Calculated results with some random noise added

zinc blende Si$_{0.5}$Ge$_{0.5}$ (space group No. 216), boron replacing silicon complexed with carbon replacing silicon (B$_{\mathrm{Si}}$–C$_{\mathrm{Si}}$), ordered alloy phase by approximate hybrid DFT (HSE06) (remark: B_Si–C_Si(-1) can rearrange into a lower defect; B_Si(-1) can rearrange into a lower defect; C_Si(0) can rearrange into a lower defect) -> binding energy (Fermi level at the valence band maximum, isolated defects minus complex) -0.15 eV